Within ML-PBEsol+U, TaAl$_2$As$_3$O$_9$ (P6$_3$) is found to have an α$_e$ of 24.7 Å³ per formula unit. Within ML-DFT-HSE06, Sr6Ca3Ti4Sb2Te3O24 (P-1) is found to have an α$_e$ of 60.9 Å³ per formula unit. Within ML-r2SCAN+U and HSE06, Ca$_2$CrVO$_6$ (P2$_1$/c) is found to have an α$_e$ of 16.2 Å³ per formula unit. BeGaB$_3$O$_7$ (Pmn2$_1$) was studied in ML-DFT-HSE06, where its α$_e$ equals 8.9 Å³ per formula unit. Al$_2$In$_5$Cl$_7$O$_5$ (P2$_1$/m) was studied in ML-DFT-HSE06, where its α$_e$ equals 44.7 Å³ per formula unit. Within ML-DFT-HSE06, WSiO$_5$ (P4/n) is found to have an α$_e$ of 9.5 Å³ per formula unit. Within ML-DFT-HSE06, NaBrO₃ (sodium bromate) (R3m) is found to have an α$_e$ of 6.10 Å³ per formula unit. Within ML-DFT-HSE06, SrCaZnSe$_3$ (Cmcm) is found to have an α$_e$ of 21.4 Å³ per formula unit. Within ML-DFT-HSE06, BaMgVO4 (P-1) is found to have an α$_e$ of 11.3 Å³ per formula unit. Within ML-DFT-HSE06, MgHf$_3$O$_6$ (Cmmm) is found to have an α$_e$ of 17.7 Å³ per formula unit. Within ML-r2SCAN+U and HSE06, BaAg$_2$NiP$_2$O$_8$ (P$\bar{3}$) is found to have an α$_e$ of 18.4 Å³ per formula unit. CaZr$_2$O$_5$ (P2$_1$) was studied in ML-DFT-HSE06, where its α$_e$ equals 12.5 Å³ per formula unit.